ML estimates (not calculations)

Calculations on β-(Al₀.₇₅In₀.₂₅)₂O₃/β-AlIn₀.₅Ga₀.₅O₃ on β-Al₀.₅Ga₁.₅O₃(010) with an ML model of a dielectric-dependent hybrid + spin-orbit coupling (remark: this method failed a lab check) yield an electron barrier from β-Al₁.₅In₀.₅O₃ into β-AlIn₀.₅Ga₀.₅O₃ of -0.82 eV.